Estimated by a model fitted to DFT

At the estimated HSE06 level, a Fe_Al substitution paired with a hydrogen atom at an interstitial site in wurtzite AlN (P63mc) shows a binding energy, neutral complex from neutral partners of 2.35 eV. At the estimated HSE06 level, an In_Ge substitution paired with a Ti atom occupying a Ge site in α-quartz GeO2 (P3121) shows a binding energy of the +1 complex of 0.44 eV. According to surrogate HSE06, a nearest-neighbor pair of Nb in place of one Zr atom and substitutional Mg on the Zr sublattice in monoclinic ZrO2 (P21/c) has a charge-conserving binding energy for Mg_Zr(+1) + Nb_Zr(+1) → Mg_Zr–Nb_Zr(+2) of 0.03 eV. At the ML-predicted HSE06 level, a Zn_Ga substitution paired with zirconium replacing a gallium atom in zinc-blende GaP shows a binding energy, neutral complex from neutral partners of 2.26 eV. At the surrogate HSE06 level, the Na_Al substitutional defect as a nearest neighbour of Te occupying one O site in sapphire (Al2O3) shows a binding energy (attraction positive) for Na_Al(0) + Te_O(+2) → Na_Al–Te_O(+2) of 4.34 eV. At the ML-predicted HSE06 level, a complex of germanium substituting for tin and a Si_O substitution in litharge-type SnO shows a binding energy with the Fermi level at mid-gap of 0.63 eV. According to surrogate HSE06, substitutional fluorine on the oxygen sublattice paired with magnesium replacing a gallium atom in crystalline InGaZnO4, with Ga and Zn ordered in rows has an energy lowering upon pairing, F_O(+1) + Mg_Ga(-1) → F_O–Mg_Ga(0) of 0.69 eV. At the ML-estimated HSE06 level, Te on Si's site next to interstitial Cu in silicon shows a complex binding energy with E_F at the conduction band's bottom of 0.61 eV.